Estimates, from a fitted model

Columns: ML-estimated static dielectric constant; ML-estimated melting point [K]; ML-estimated highest optical phonon frequency [cm⁻¹]; ML-estimated band gap [eV]
Sr0.1Ba1.9HoNbCe0.018O6.04: 40, 2641, 808, 3.79
MgBa2Ge2S7: 9, 1304, 481, 3.20
Sr2ZnBr2O2 (I4/mmm): 11, 1266, 467, 3.52
PrNaP4O12: 7.3, 1188, 1234, 7.27
RbGe2I3O13: 8.0, 860, 878, 4.18
LaNiB5O10: 9, 1545, 1379, 4.65
LaO3: 16, 1647, 949, 2.74
TiLiBS4: 18, 1047, 753, 1.53
Cd2GdBr7: 9, 773, 200, 4.07
PrZn4B3O10: 10, 1448, 1279, 3.62
Ba2Si4B2O13: 7.4, 1723, 1233, 7.25
SrRb2I4: 5.7, 850, 124, 5.05
Na3RbBr4: 5.8, 944, 152, 6.70
FeTeMoO6: 15, 1035, 946, 2.52
SiS1.9Te0.1: 5.9, 1022, 625, 3.11
GaHIrO4: 12, 1247, 1659, 1.43
Ag4I2O4Te: 10, 790, 595, 2.13
NiTi2Sr2O7: 28, 1995, 804, 2.84
SrTi0.998Cr0.002O3: 300, 2331, 577, 3.17
PbZr0.1Ti0.9O3: 120, 1390, 771, 3.71
Hf2SiAg6O9: 13, 1340, 894, 2.36
RhTi2LiO6: 23, 1631, 761, 2.01
AlP2I9: 6.3, 398, 424, 2.31
Zn0.75Cu0.25O: 9, 1725, 606, 2.44
Y2Ti2SiO9: 22, 1857, 971, 3.59
Ta3GaSr2O11: 29, 1801, 912, 4.00
Sm3AsO7: 17, 2020, 813, 4.77
GeC: 10, 2030, 772, 2.58
YMn2TaO6: 21, 2002, 766, 2.95
Tm6Sc2SiO14: 14, 2330, 870, 5.74
KVGa0.08B0.92P2HO9: 6.3, 1149, 1940, 2.72
BaLa2(CuO3)2: 30, 1799, 588, 1.65